Estimated by a model fitted to DFT

Crystal, Symmetry, System, Method, Remark, Result
β-Ga2O3, -, Ta substituting for Ga adjacent to a single Hf atom replacing Ga, estimated HSE06, shallow levels aren't counted, +2/+1 thermodynamic level (from VBM) 3.41 eV
wurtzite AlN, P63mc, nearest-neighbor pair of a vacant N site and Sn replacing an Al atom, ML-predicted HSE06, shallow levels aren't counted, transition level above valence band (+1/0) 3.33 eV
HfZrO4, Pc, "complex of one Cd atom in place of a host Zr atom and Se at a site normally held by O at nearest-neighbour separation, an ordered alloy", ML-HSE06, shallow levels aren't counted, thermodynamic 0/-2 level above the valence band 2.32 eV
bixbyite In2O3, -, In on O's site next to Sn on In's site, surrogate HSE06, shallow levels aren't counted, transition level above valence band (+6/+4) 0.82 eV
zinc-blende GaAs, -, B_Ga-Li_Ga complex, surrogate HSE06, shallow levels aren't counted, transition level above valence band (0/-1) 0.08 eV
α-quartz SiO2, -, nearest-neighbor pair of a phosphorus atom occupying a silicon site and bromine replacing an oxygen atom, ML-estimated HSE06, shallow levels aren't counted, transition level above valence band (+2/0) 3.66 eV
wurtzite ZnO, P63mc, interstitial Fe with Ca occupying one Zn site as its nearest neighbour, ML-estimated HSE06, shallow levels aren't counted, transition level above valence band (+3/+2) 0.29 eV
wurtzite GaN, -, B on Ga's site next to Sb on Ga's site, estimated HSE06, shallow levels aren't counted, position of the +2/0 level above the VBM 3.16 eV
monoclinic ZrO2, P21/c, F_O-In_Zr complex, ML-estimated HSE06, shallow levels aren't counted, location of ε(+1/0) above the valence band edge 0.34 eV
"crystalline InGaZnO4, with Ga and Zn ordered in rows", -, Cd on In's site next to Ge on Zn's site, surrogate HSE06, shallow levels aren't counted, +2/+1 level relative to the VBM 0.02 eV
ZrSiO4, I41/amd, nearest-neighbor pair of a Zr vacancy and Hf in place of one Si atom, surrogate HSE06, shallow levels aren't counted, thermodynamic +1/0 level above the valence band 1.02 eV
baddeleyite-type hafnium oxide, -, pair made of vanadium at an interstitial site and a barium-on-hafnium substitution, ML-estimated HSE06, shallow levels aren't counted, (3+/+) level relative to the valence band maximum 0.74 eV
2H-MoS2, P63/mmc, Zn_Mo substitution next to interstitial Fe, ML-HSE06, shallow levels aren't counted, "+1/0 level, VBM-referenced 0.1 eV"
β-Si3N4, -, C on Si's site next to Lu on Si's site, ML-estimated HSE06, shallow levels aren't counted, transition level above valence band (-1/-2) 4.46 eV
Si2N2O, Cmc21, C_O substitutional defect immediately neighbouring interstitial Ni, ML-HSE06, shallow levels aren't counted, ε(+1/0) above the valence band maximum 1.91 eV
zinc-blende GaP, -, 1NN complex of Hf on the Ga sublattice with O occupying one P site, ML-HSE06, shallow levels aren't counted, "+2/0 level, VBM-referenced 0.8 eV"
α-Al2O3, -, nearest-neighbour configuration of substitutional Re on the Al site and substitutional La on the Al site, ML-predicted HSE06, shallow levels aren't counted, transition level above valence band (0/-1) 6.42 eV
diamond cubic Si, Fd-3m, single K atom replacing Si paired with an extra H atom between lattice sites at nearest-neighbour distance, surrogate HSE06, shallow levels aren't counted, energy of the +1/0 transition above the valence band top 0.37 eV
4H-SiC, P63mc, Ni_Si-Si_C pair, ML-estimated HSE06, shallow levels aren't counted, transition level above valence band (+2/+1) 0.39 eV
cubic Sc2O3, -, As on Sc's site next to Be on Sc's site, ML-estimated HSE06, shallow levels aren't counted, thermodynamic -1/-3 level above the valence band 4.7 eV
rutile SnO2, -, O vacancy paired with the Ni interstitial at nearest-neighbour distance, ML-predicted HSE06, shallow levels aren't counted, ε(+3/+2) referenced to the valence band edge 1.14 eV
"SiGe, ordered as zinc blende (the real alloy is random)", -, S_Ge-Li_i pair, ML-predicted HSE06, shallow levels aren't counted, ε(+3/+2) referenced to the valence band edge 0.07 eV
germanium, -, Bi at a site normally held by Ge directly beside one C atom in an interstitial position, estimated HSE06, shallow levels aren't counted, 0/-1 charge-state transition energy above the VBM 0.63 eV
rock-salt MgO, -, Zr on the Mg site paired with a C atom at an interstitial site, surrogate HSE06, shallow levels aren't counted, energy of the +1/0 transition above the valence band top 4.22 eV